Estimates, from a fitted model

# ML-estimated lattice component of the thermal conductivity [W/(m K)]; ML-estimated melting point T_m [K]; ML-estimated atomic volume [Å³]
Ca3InP3, 2.29 1599 24.2
Na5Al2Te6, 0.57 915 31.9
Co5RhSn, 5.5 1472 12.77
NbMo3Se8, 9.9 1491 20.2
EuCd2N2 (P-3m1), 4.85 1441 16.14
AlGePt2, 2.18 1375 15.37
CaMg2Ga2, 3.62 1022 22.7